Sc₄Au₃Zn₂ in P6̄m2 by ML-r2SCAN meta-GGA → plasma frequency 3.45 eV
Nb18Sb2Se25O25 in I-4 by ML-r2SCAN meta-GGA → hole mass 3.5 m_e
P42/mnm MgTa2O6(101) on Pnma P2O5(100) by ML-r2SCAN+rVV10 (remark: this method failed a lab check) → work of separation 0.52 J/m²
HfSe₂ in P3̄m1, substitutional Fe impurity at the Hf site (Fe_Hf), at the defect's most favorable μ limit by ML-r2SCAN+rVV10 with HSE06 band edges (remark: further charges may be stable) → formation energy with Fermi level in mid gap 0.76 eV
ZrMn₂Ge₄C₂ in P4/mmm, C vacancy hopping, path: the easiest by ML-r2SCAN on a learned potential's paths → migration barrier 1.80 eV
glassy B₀.₉₄Y₀.₀₆Ox by ML-r2SCAN+rVV10 (remark: a learned potential made the glass) → density 2.19 g/cm³
K₃FePd₃O₈ in C2/m by ML-r2SCAN+U → hole mass 7.2 m_e
BRuO₃ in Cmcm by ML-r2SCAN meta-GGA → bulk modulus 222 GPa